README: all listed values are machine-learned estimates of what the stated method would give and should not be cited as calculations or measurements. Some random noise has been added.

The short answer is that the ML-estimated hybrid DFT (HSE06) pairing energy (energy cost of separating the pair) for neutral defects for As on Ge's site next to interstitial N in rutile GeO2 (P42/mnm) is about 2.04 eV.
The ML-estimated hybrid DFT (HSE06) data give the binding energy Eb (energy released on pairing) for neutral pair from neutral constituents for a defect pair of lanthanum on the hafnium site and fluorine on the oxygen site in ordered Hf0.5Zr0.5O2 (Pc, atomically ordered alloy) as 5.13 eV.
With exchange and correlation described by ML-estimated hybrid DFT (HSE06), the complex binding energy (energy released on pairing) for neutral defects for a vacancy on the O sublattice complexed with Ti replacing Sn in cassiterite (SnO₂) is about 0.47 eV.
For the binding energy (positive if they attract) (between neutral defects) for a zinc dopant on a gallium site neighboring a selenium dopant on an antimony site in gallium antimonide-I, the ML-estimated hybrid DFT (HSE06) value is about 1.6 eV.
The predicted binding energy (isolated defects minus complex) for neutral pair from neutral constituents for a Ba–Ru defect pair (Ba_W–Ruᵢ) in 2H-tungsten diselenide, using ML-estimated hybrid DFT (HSE06), is about 1.58 eV.
